A fitted model's guesses for possibly hypothetical materials

ML-r2SCAN meta-GGA predicts that triclinic Li$_5$Ti$_4$Ta$_5$TeO$_{25}$ (No. 1) has an optical permittivity ε$_{opt}$ of 5.2.
ML-r2SCAN meta-GGA predicts that monoclinic SeO$_3$ (No. 14) has an optical permittivity ε$_{opt}$ of 3.2.
ML-r2SCAN+U predicts that rhombohedral MgGeC$_3$ (No. 148) has an optical permittivity ε$_{opt}$ of 7.1.
ML-r2SCAN and r2SCAN+rVV10 gives orthorhombic Th$_{14}$Te$_7$H$_{10}$C$_{13}$O$_{10}$ (No. 66) an optical permittivity ε$_{opt}$ of 7.2.